Q: What does ML-r²SCAN+rVV10 give for a-Si-C-O (17 at.% C and 6 at.% O, balance Si, 2.517 g/cc) (remark: a learned potential made the glass)?
A: The mean bond length ⟨d⟩ is 2.165 angstrom.

Task: estimate the ML-r²SCAN+rVV10 result for a-S-Ga (42 at.% Ga, balance S) (remark: a learned potential made the glass).
Answer: mean bond length ⟨d⟩ 2.308 angstrom

Q: What does ML-r²SCAN+rVV10 give for amorphous indium germanium tin oxide (In0.5Ge0.41Sn0.09O1.75) (remark: a learned potential made the glass)?
A: The mean bond length ⟨d⟩ is 2.024 angstrom.

Task: estimate the ML-r²SCAN+rVV10 result for amorphous Sn79Si16Zr5 oxide (remark: a learned potential made the glass).
Answer: mean bond length ⟨d⟩ 2.018 angstrom

Task: estimate the ML-r²SCAN+rVV10 result for a-Si-B-P-O (cation ratio Si:B:P = 79:17:4) (remark: a learned potential made the glass).
Answer: mean bond length ⟨d⟩ 1.580 angstrom

Q: What does ML-r²SCAN+rVV10 give for amorphous germanium tin gallium hafnium oxide (Ge0.39Sn0.28Ga0.26Hf0.07O1.87) (remark: a learned potential made the glass)?
A: The mean bond length ⟨d⟩ is 1.933 angstrom.

Q: What does ML-r²SCAN+rVV10 give for amorphous Hf41Si35Y24 oxide (remark: a learned potential made the glass)?
A: The mean bond length ⟨d⟩ is 2.044 angstrom.

Task: estimate the ML-r²SCAN+rVV10 result for a-Te-Se-Ga (22 at.% Se and 15 at.% Ga, balance Te) (remark: a learned potential made the glass).
Answer: mean bond length ⟨d⟩ 2.661 angstrom